# Approximate values from a learned model for real and hypothetical materials

At the ML-r2SCAN+rVV10 level, CH<sub>8</sub>GaN (C2/c, #15) shows a m<sub>e</sub>* of 1.0 m0.

According to ML-r2SCAN+rVV10, the In(101)–ZrS<sub>2</sub> monolayer interface has a W<sub>ad</sub> (unrelaxed) of 0.6 J m⁻².

At the ML-DFT-r2SCAN level, the (001) surface of ScSi4Ir5Os (P4mm) shows an E<sub>vac</sub> − E<sub>F</sub> of 3.6 eV.

At the ML-DFT-r2SCAN level, melt-quenched amorphous Ge-Te-Sb-Si (28 at.% Te, 16 at.% Sb and 6 at.% Si, balance Ge) (remark: a learned potential made the glass) shows an ε(0) of 27.